Output of a DFT surrogate for real and hypothetical materials (not first-principles results).

[ML-DFT-r2SCAN] Y2Lu2Bi2WO14 in C2/m, #12: electron effective mass = 0.62 m₀
[ML-DFT-HSE06] Ag2Te3 in Immm, #71: estimated E_g = 0.00 eV
[ML-HSE06 with spin–orbit coupling] In0.125Ga0.875P0.75Sb0.25/In0.25Al0.6875Ga0.0625P0.3125Sb0.6875, (001) orientation, at the in-plane lattice constant of Si (remark: this method failed a lab check): conduction-band edge of In0.25Al0.6875Ga0.0625P0.3125Sb0.6875 above that of In0.125Ga0.875P0.75Sb0.25 = -0.35 eV
[ML-r2SCAN+rVV10] a-Ge0.43Nb0.35Si0.22O2.175 (remark: a learned potential made the glass): mass density (ρ) = 3.50 g/cm^3